Estimated by a model fitted to DFT

estimated r2SCAN+rVV10 run on film of VN(100) on CdSnP₂(100) (remark: this method failed a lab check: work of separation) finished: work of separation W_sep = 0.7 J m-2
estimated r2SCAN+rVV10 run on film of TiS₂(0001) on HfSiO₄(100) finished: work of separation W_sep = 0.3 J m-2
estimated r2SCAN+rVV10 run on Fm-3m Ir(100) on P42/mnm Ti2N(210) finished: work of separation W_sep = 5.7 J m-2
estimated r2SCAN+rVV10 run on film of HfTe₂(0001) on Ga₂Te₅(100) (remark: this method failed a lab check: work of separation) finished: work of separation W_sep = 0.2 J m-2
estimated r2SCAN+rVV10 run on Fe(110)/Na₂O(111) (antifluorite type) stack (remark: this method failed a lab check: a work of adhesion's change between two substrates) finished: work of separation W_sep = 0.6 J m-2
estimated r2SCAN+rVV10 run on film of BeO₂H₂(011) on Bi₂O₂Se(112) finished: work of separation W_sep = 0.4 J m-2
estimated r2SCAN+rVV10 run on Pm-3m KZnF3(100) on Fm-3m GeTe(110) finished: work of separation W_sep = 0.5 J m-2
estimated r2SCAN+rVV10 run on Cmcm TaB(010) on Pm-3m NiAl(110) finished: work of separation W_sep = 4.3 J m-2